{"formula": "K₃YP₂O₈", "sg": "P3̄m1, #164", "xc": "ML-DFT-r2SCAN", "electron mass (along c) [m_e]": 0.6}
{"formula": "Al₄Mn₃O₈F₂", "sg": "I4/mmm, #139", "case": "300 K", "xc": "ML-r2SCAN+U+rVV10", "frequency below which heat is carried (50%) [cm-1]": 80}